Surrogate-model predictions

| Crystal | Case | Functional | Neutral-state association energy [eV] |
|---|---|---|---|
| monoclinic HfO2 | Fe on Hf's site next to Sn on Hf's site | ML-predicted HSE06 | 0.04 |